Estimates, from a fitted model

# ML-estimated band gap [electron volts]; ML-estimated formation enthalpy [eV/at.]; ML-estimated modulus of elasticity [GPa]
CsPrMnSe3 1.9 -1.62 35.0
Sr4Ge3Cl2O9 4.8 -2.66 83
KPrSnSe4 1.9 -1.31 31.1
K3Ta2SiS11 2.3 -1.09 28.3
B2FeNO3 2.8 -1.91 191
CsInS8Te3 (No. 2) 1.9 -0.35 26.4
Mo0.97Hf0.03S2 1.9 -1.00 94
Ba3TiPtO6 2.2 -2.80 127
Ti0.6Re0.4O2 0.65 -2.57 258
SbGeS 1.5 -0.25 41.8
Eu0.6Ho1.4TaPO6 1.9 -3.35 166
V4SiSe8 0.36 -0.84 82
SrGd4S7 2.4 -2.35 90
SrGeO2 2.8 -2.32 84
BaTcH9 3.4 -0.23 39.3
MgMn0.3Zn1.7O3 3.6 -2.26 139